Note: every value here is a machine-learned estimate of the named method's result; none was calculated or measured. Some random noise has been added.

Question: For Sc at an interstitial site and substitutional Ga on the Si site on neighbouring sites in silicon, what is the binding energy (energy released when two neutral defects form a neutral pair) in surrogate HSE06? Answer: about 1.8 eV.
Applied to a defect pair in SiGe with one Mn atom in an interstitial position next to La at a site normally held by Ge (remark: all defects neutral), surrogate HSE06 gives the binding energy as 2.1 eV.
Question: For a pair of adjacent defects in Si comprising one Zn atom in place of a host Si atom and a single Mg atom replacing Si, what is the binding energy (drop in energy from two distant neutral defects to one neutral pair) in surrogate HSE06? Answer: 2.0 eV.
Method: surrogate HSE06; property: total association energy (energy released when the vacancy and all dopants come together, all species neutral); structure: the vacancy-centred Te2ZnV cluster in Ge; value: about 6.1 eV.
Estimated defect-defect binding energy for a complex of a single B atom replacing Si and the B_Si substitutional defect at nearest-neighbour separation in SiGe (F-43m) (remark: all defects neutral) (surrogate HSE06): -0.2 eV.
Using surrogate HSE06, we find that the neutral-state binding energy for a single Au interstitial and Ru substituting for Ge on neighbouring sites in SiGe is about 1.8 eV.
Checked the surrogate HSE06 neutral-state binding energy for an interstitial Hf atom directly beside Sr occupying one Si site in SiGe (F-43m) and got about 2.51 eV.
As for an interstitial N atom trapped by the dopant-decorated vacancy Al3V in Ge (Fd-3m), the incremental binding energy (separate cluster and interstitial minus the combined complex, all neutral) with surrogate HSE06 comes out at 5.87 eV.
The surrogate HSE06 value of the interstitial trapping energy (energy before capture minus energy after, neutral charge states throughout) for a single vanadium interstitial attached to a vacant site bordered by two P in substitutional positions in silicon is 2.9 eV.
Surrogate HSE06 | Ge containing Sr on the Ge sublattice and Cr at an interstitial site as nearest neighbours (remark: all defects neutral) | pairwise binding energy | about 2.1 eV
Turning to interstitial Al with the Sr_Si substitutional defect as its nearest neighbour in silicon, the surrogate HSE06 pair stabilization energy (energy saved by combining two neutral defects into a neutral complex) amounts to 3.3 eV.
Turning to the nearest-neighbour configuration of the Ge vacancy and Hf occupying one Ge site in SiGe, the surrogate HSE06 binding energy (separated minus paired, all defects neutral) amounts to about 2.57 eV.
The surrogate HSE06 functional places the pairing energy (isolated neutral defects minus neutral pair, positive if bound) for a vacancy left by a missing Ge atom and Mn occupying one Si site in adjacent positions in the SiGe, ordered as zinc blende (the real alloy is random) lattice at 1.7 eV.
[surrogate HSE06] The binding energy (separated minus paired, all defects neutral) for Si (Fd-3m) containing a single F atom replacing Si and Na on a host lattice site as nearest neighbours is about 3.45 eV.
